# Learned estimates of DFT results for materials that may not exist

Crystal, Space group, Functional, Elastic constant C44 [GPa]
cubic ScCMo4, No. 216, ML-DFT (r2SCAN), 80.8